Pm-3m TaIr3(100) on Pnma CaZrO3(100) by ML-r2SCAN+rVV10 (remark: this method failed a lab check) => work of separation (WoS) 2.6 J/m²
R-3m PtTe (0001)/P63/mmc YSF (10-10) by ML-r2SCAN+rVV10 (remark: this method failed a lab check) => work of separation (WoS) 0.3 J/m²
F-43m BeSe (111)A/P4/nmm TmOI (001) by ML-r2SCAN+rVV10 (remark: this method failed a lab check) => work of separation (WoS) 0.3 J/m²
I-4 ZnAl2Te4 (100)/F-43m SiC (111)A, coincidence cell 4 by ML-r2SCAN+rVV10 (remark: this method failed a lab check) => work of separation (WoS) 1.9 J/m²